Estimates for ideal, clean interfaces

compound  theory  remark  result
BaPbO3 (110) (Imma)/LiRhO2 (0001) (R-3m) interface  estimated r²SCAN+rVV10  -  separation work 1.1 J/m2
CuS2 (100) (Pa-3)/HoS (100) (Fm-3m) interface  estimated r²SCAN+rVV10  -  separation work 1.6 J/m2
La (001)/Ni2Si (210) (Co2Si structure)  estimated r²SCAN+rVV10  this method has passed no lab check, and failed one on pairs that react  ideal work of separation (W_sep) 2.9 J/m2
SrP (10-10) (P-62m)/BaMgF4 (010) (Cmc21) interface  estimated r²SCAN+rVV10  -  separation work 0.9 J/m2